These calculated values have been blurred a little, so none is exact.

For the trigonal Ba$_5$Nb$_4$O$_{15}$ (0001)/orthorhombic Ag$_2$SeO$_4$ (001) interface, we find the approximate r2SCAN+rVV10 with HSE06 band edges valence band offset of Ba$_5$Nb$_4$O$_{15}$ with respect to Ag$_2$SeO$_4$ to be -2.2 eV.
The approximate r2SCAN+rVV10 with HSE06 band edges valence band offset of C with respect to Rh$_2$S$_3$ for the cubic C (110)/orthorhombic Rh$_2$S$_3$ (010) interface is about -1.1 eV.
The entry for Pnma SnSe(100) on R-3m BaNiF6(11-20) records the approximate r2SCAN+rVV10 with HSE06 band edges valence band offset of SnSe with respect to BaNiF$_6$ as about 3.99 eV.
For the hexagonal CdS (11-20)/cubic LiZnN (100) interface, approximate r2SCAN+rVV10 with HSE06 band edges gives the valence band offset of CdS with respect to LiZnN as about -1.94 eV.
The predicted valence band offset of Y$_2$O$_3$ with respect to ZrO$_2$ for the cubic Y$_2$O$_3$ (110)/cubic ZrO$_2$ (110) interface, using approximate r2SCAN+rVV10 with HSE06 band edges, is about -0.6 eV.
In approximate r2SCAN+rVV10 with HSE06 band edges, the valence band offset of Ag$_2$GeO$_3$ with respect to Zn$_3$Mo$_2$O$_9$ associated with the orthorhombic Ag$_2$GeO$_3$ (001)/monoclinic Zn$_3$Mo$_2$O$_9$ (10-2) interface is 1.78 eV.
System: P63mc ZnO(10-10) on I4/mmm OsAl2(001); functional: approximate r2SCAN+rVV10 with HSE06 band edges; valence band offset of ZnO with respect to OsAl$_2$: about -2.28 eV.
With exchange and correlation described by approximate r2SCAN+rVV10 with HSE06 band edges, the valence band offset of Rb$_2$ZnCl$_4$ with respect to SnTe for Pnma Rb2ZnCl4(010) on Fm-3m SnTe(110) is about -3.4 eV.
In the approximate r2SCAN+rVV10 with HSE06 band edges description of the trigonal BaZnO$_2$ (01-12)/tetragonal AgInS$_2$ (101) interface, the valence band offset of BaZnO$_2$ with respect to AgInS$_2$ is about -1.0 eV.
